Estimates for ideal, clean interfaces

R-3m PdCoO2(01-12) on Pm-3m ScPt3(110); ML-r²SCAN+rVV10; work per unit area to separate the interface into two free surfaces: 2.4 J/m^2
Cc copper germanium sulfide (010) covered by P-6m2 tungsten carbide (11-20); ML-r²SCAN+rVV10 (remark: this method failed a lab check: work of separation); work per unit area to separate the interface into two free surfaces: 2.9 J/m^2
P4/mmm MnIr(112) covered by P4_2/n Hf3Ge(110); ML-r²SCAN+rVV10; work per unit area to separate the interface into two free surfaces: 4.6 J/m^2
Pm-3m Pd3Sn(110) on Pm-3m NdCd(110); ML-r²SCAN+rVV10; work per unit area to separate the interface into two free surfaces: 3.5 J/m^2